Estimated by a model fitted to DFT

Formula	Functional	Remark	Work of separation [J/m²]
BaSiO₃(001) [P2₁2₁2₁] grown on BaMg₂As₂(101̄1) [P3̄m1]	ML-r2SCAN+rVV10	-	0.6
Pm-3m TbHg(110) on P213 FeSi(100)	ML-r2SCAN+rVV10	this method failed a lab check: work of separation	3
CoPt(100) [P4/mmm] grown on Ge₄As₂Te₇(0001) [R3̄m]	ML-r2SCAN+rVV10	this method failed a lab check: work of separation	1.8
Mo₅Si₃(100) [I4/mcm] grown on Sr₄As₂O(001) [I4/mmm]	ML-r2SCAN+rVV10	this method failed a lab check: work of separation	1.6